# Properties predicted by machine learning for materials that may not exist (not calculations)

When CaMgAu4 (C2/m) is calculated with ML-r2SCAN meta-GGA, the enthalpy of formation is -0.57 eV/atom.